Rough figures, taken from calculations and perturbed at random

Within approximate r2SCAN, the Ca interstitial, q = +2 in bixbyite In2O3 is found to have a migration enthalpy (in all three dimensions) of 1.54 eV. Within approximate HSE06, diffusing La interstitials in the +3 charge state in rock-salt MgO (remark: In r2SCAN a form with the displaced host atom further from the guest, or the host further rearranged, lies up to 0.9 eV below the lowest compact form; The r2SCAN search in 128 sites also met a path whose top is at only about 2.7 eV) is found to have a migration enthalpy (in all three dimensions) of 5.26 eV. Interstitially diffusing P [+5] in Y2O3 (bixbyite) was studied in approximate HSE06 (remark: r2SCAN's barrier changed by -0.50 eV from the smaller supercell to the larger, so it may not be converged in the cell's size), where its migration enthalpy (in all three dimensions) equals 2.83 eV. Diffusing Zn interstitials, q = 0 in SiC (4H) was studied in approximate r2SCAN, where its hopping barrier for long-range diffusion (within the (0 0 1) plane) equals 0.68 eV. Within approximate HSE06, P_i with charge +5 in HfZrO4 (ordered ferroelectric) (remark: r2SCAN's barrier changed by -0.33 eV from the smaller supercell to the larger, so it may not be converged in the cell's size) is found to have a diffusion barrier (along [1 0 0]) of 1.85 eV. Migration of interstitial Sb in ZnO [P63mc] (wurtzite, charge +3) was studied in approximate HSE06 (remark: In r2SCAN a form with the displaced host atom further from the guest, or the host further rearranged, lies up to 0.3 eV below the lowest compact form), where its migration barrier (within the (0 0 1) plane) equals 0.66 eV. H on interstitial sites carrying total charge +1 in litharge-type SnO was studied in approximate r2SCAN, where its activation energy for migration (within the (0 0 1) plane) equals 0.11 eV. Within approximate HSE06, the interstitial Ni atom in charge state 0 in CdTe [F-43m] (zinc-blende) (remark: The lowest form's or the saddle's largest moves, in the smaller cell and then in HSE06, add up to over 0.8 Å, so HSE06's value is less sure) is found to have an energy barrier for diffusion (excluding formation) (in all three dimensions) of 0.07 eV. The -1 state of Cl atom at an interstitial site in wurtzite GaN was studied in approximate r2SCAN, where its energy barrier for diffusion (excluding formation) (within the (0 0 1) plane) equals 1.53 eV. Interstitial Br [-1] in La2O3 (hexagonal) was studied in approximate HSE06, where its migration energy (within the (0 0 1) plane) equals 0.74 eV. Within approximate r2SCAN, Li(i)(+1) in SnO2 [P42/mnm] (rutile) is found to have an activation energy for migration (along [0 0 1]) of 0.4 eV. Within approximate r2SCAN, Ag hopping via vacancies in TiC [Fm-3m] (rock-salt, on Ti's site, paired with a vacancy of Ti) (remark: The search reached its limit of time before it had tried every likely hop, so a lower path is likelier than usual; The C atoms round a vacancy of Ti can bond to each other in many ways, of which a search meets only some) is found to have a migration barrier (in all three dimensions) of 5.7 eV.